Machine-learned estimates follow: all values approximate what the named method would give, and none is a calculation or measurement. Some random noise has been added.

This section concerns SiGe with a single Nb interstitial sitting right next to a single Pt interstitial, whose pair binding energy (energy of the isolated neutral defects minus that of the neutral pair) in ML-HSE06 is 0.6 eV.
For reference, the ML-HSE06 defect-pair binding energy (all species neutral, positive for attraction) for an interstitial Pd atom adjacent to a single Sb atom replacing Ge in Ge (Fd-3m) is about 0.4 eV.
[ML-HSE06] The pairwise binding energy for a defect pair in SiGe, ordered as zinc blende (the real alloy is random) with an interstitial Cr atom next to Ca occupying one Si site (remark: all defects neutral) is 2.3 eV.
The table lists the ML-HSE06 total cluster binding energy for the vacancy-centred In2SV cluster in Ge (Fd-3m) (remark: all defects neutral) as 3.9 eV.
In the case of the BiV cluster in germanium with one Al atom in an interstitial position attached, the interstitial detachment energy (cost of moving the added interstitial far from the cluster, all species neutral) from ML-HSE06 is about 4.38 eV.
For substitutional La on the Ge site immediately neighbouring substitutional Si on the Ge site in Ge, the neutral-state binding energy at the ML-HSE06 level of theory is 0.2 eV.
